ML-r2SCAN with HSE06 band edges predicts that a Zr dopant on an Er site in ErBi2O4Cl (P4/mmm, #123) (in the growth that favours it most) (remark: further charges may be stable) has a formation energy (EF = Eg/2) of -0.82 eV. an ML model of the study of a defect (r2SCAN, against HSE06's band edges) predicts that interstitial Cl in In3GaO6 (Ia-3) (remark: further charges may be stable) has a defect formation energy (DFE) with EF at the center of the band gap, under defect-favoring growth conditions of 4.61 eV. ML-r2SCAN with HSE06 band edges predicts that an O dopant on an As site in BeAs2 (C2/c, #15) (in the growth that favours it most) (remark: further charges may be stable) has a formation energy (EF = Eg/2) of 3.76 eV. ML-r2SCAN with HSE06 band edges gives a S self-interstitial in Li3Al7ZnCu2S14 (P-3m1, #164) (in the growth that favours it most) (remark: further charges may be stable) a formation energy (EF = Eg/2) of 2.24 eV.